These calculated values have been blurred a little, so none is exact

Crystal, Symmetry, System, Theory, Pairing energy for (In_{Hf}–H_{i})[2-] from In_{Hf}[-] + H_{i}[-] (positive if bound) [eV]
monoclinic HfO2, P2_1/c, H–In defect pair (H_{i}–In_{Hf}), approximate HSE06 hybrid DFT, 0.08